Q: What does ML-r2SCAN give for Y₃ScAg₃SnPd₄ (space group P6₃mc, No. 186)?
A: The imaginary part of the dielectric constant due to interband transitions at 1 eV is 33.

Task: estimate the ML-r²SCAN+rVV10 result for MnV₄Ge₅Te₁₀ (space group Amm2, No. 38).
Answer: imaginary part of the dielectric constant due to interband transitions at 1 eV 13

Task: estimate the ML-r²SCAN+rVV10 result for NiTe₄Pd (space group Pm3̄m, No. 221).
Answer: imaginary part of the dielectric constant due to interband transitions at 1 eV 51

Q: What does ML-r2SCAN give for BaRu₂Al₂B (space group P4/mmm, No. 123)?
A: The imaginary part of the dielectric constant due to interband transitions at 1 eV is 17.

Q: What does ML-r2SCAN give for CaAuGe₃ (space group P2/m, No. 10)?
A: The imaginary part of the dielectric constant due to interband transitions at 1 eV is 26.

Task: estimate the ML-r²SCAN+rVV10 result for La₆In₂SeO₃ (space group C2/m, No. 12).
Answer: imaginary part of the dielectric constant due to interband transitions at 1 eV 25

Task: estimate the ML-r2SCAN result for La₃Ir₃Zn (space group Cmcm, No. 63).
Answer: imaginary part of the dielectric constant due to interband transitions at 1 eV 35

Task: estimate the ML-r2SCAN result for HgInO₂ (space group R3̄m, No. 166).
Answer: imaginary part of the dielectric constant due to interband transitions at 1 eV 0.6

Q: What does ML-r2SCAN give for BaBr (space group Fd3̄m, No. 227)?
A: The imaginary part of the dielectric constant due to interband transitions at 1 eV is 4.8.

Q: What does ML-r2SCAN give for Pd₆InAu₅ (space group Cmmm, No. 65)?
A: The imaginary part of the dielectric constant due to interband transitions at 1 eV is 29.

Q: What does ML-r2SCAN give for Pt₁₂AgSc₃ (space group P4/mmm, No. 123)?
A: The imaginary part of the dielectric constant due to interband transitions at 1 eV is 34.

Task: estimate the ML-r2SCAN result for NiRuIr (space group Ama2).
Answer: imaginary part of the dielectric constant due to interband transitions at 1 eV 87

Task: estimate the ML-r2SCAN result for Cu₂CoNi (space group P4/mmm, No. 123).
Answer: imaginary part of the dielectric constant due to interband transitions at 1 eV 40

Task: estimate the ML-r2SCAN result for Zr₁₆Al₄InFe₃C₈ (space group P6̄m2, No. 187).
Answer: imaginary part of the dielectric constant due to interband transitions at 1 eV 34

Q: What does ML-r2SCAN give for CoNiBe₂ (space group P4/mmm, No. 123)?
A: The imaginary part of the dielectric constant due to interband transitions at 1 eV is 30.

Q: What does ML-r2SCAN give for Ti₅PdPt₂ (space group P4̄m2, No. 115)?
A: The imaginary part of the dielectric constant due to interband transitions at 1 eV is 48.

Task: estimate the ML-r2SCAN result for Pd₅Pt₄P₄ (space group R3̄m, No. 166).
Answer: imaginary part of the dielectric constant due to interband transitions at 1 eV 32

Q: What does ML-r²SCAN+rVV10 give for Ba₅Cd₂Bi₅F (space group Cmcm, No. 63)?
A: The imaginary part of the dielectric constant due to interband transitions at 1 eV is 2.8.

Q: What does ML-r2SCAN give for Ca₄Au₃As (space group Pmm2, No. 25)?
A: The imaginary part of the dielectric constant due to interband transitions at 1 eV is 14.

Q: What does ML-r2SCAN give for KSr₉Zn₁₁Au₁₂ (space group Immm, No. 71)?
A: The imaginary part of the dielectric constant due to interband transitions at 1 eV is 31.

Task: estimate the ML-r2SCAN result for Er₄Zn₂Pd₂Rh₃Au₃ (space group P6̄m2, No. 187).
Answer: imaginary part of the dielectric constant due to interband transitions at 1 eV 39

Q: What does ML-r2SCAN give for WMoB₂ (space group I4̄m2, No. 119)?
A: The imaginary part of the dielectric constant due to interband transitions at 1 eV is 55.

Q: What does ML-r2SCAN give for Th₂Co₁₄Ni₂₁AgPt₂₈ (space group I4̄m2, No. 119)?
A: The imaginary part of the dielectric constant due to interband transitions at 1 eV is 48.

Q: What does ML-r2SCAN give for MgZn (space group Pm3̄m, No. 221)?
A: The imaginary part of the dielectric constant due to interband transitions at 1 eV is 44.